Estimated by a model fitted to DFT

ζ-Fe2N-type Mo2C (101) with a La (001) overlayer by ML-estimated r2SCAN+rVV10 (remark: this method has passed no lab check, and failed one on pairs that react) -> reversible work per unit area to separate the interface into two free surfaces 3.3 J/m2
Mg2Ge (110) [Fm-3m]/HfSiO4 (101) [I41/amd] interface by ML-estimated r2SCAN+rVV10 -> work per unit area to separate the interface into two free surfaces 1.56 J/m2
AgAlSe2 (110) [I-42d]/Nd2O3 (0001) [P-3m1] interface by ML-estimated r2SCAN+rVV10 -> work per unit area to separate the interface into two free surfaces 0.82 J/m2
Ni3B (010) [Pnma]/Cr3C (001) [Pnma] interface by ML-estimated r2SCAN+rVV10 -> work per unit area to separate the interface into two free surfaces 5.49 J/m2
R-3m RbTbSe2(0001) on P-3m1 CaMg2Sb2(0001) by ML-estimated r2SCAN+rVV10 -> work per unit area to separate the interface into two free surfaces 0.25 J/m2
Pnma CaSnO3(010) on F-43m ZnSe(100) by ML-estimated r2SCAN+rVV10 -> work per unit area to separate the interface into two free surfaces 1.25 J/m2
Th (100) [Fm-3m]/LaTe (100) [Fm-3m] interface by ML-estimated r2SCAN+rVV10 -> work per unit area to separate the interface into two free surfaces 1.22 J/m2
Ta2GaC (0001) [P63/mmc]/Ti3O (0001) [P-31c] interface by ML-estimated r2SCAN+rVV10 -> work per unit area to separate the interface into two free surfaces 5.42 J/m2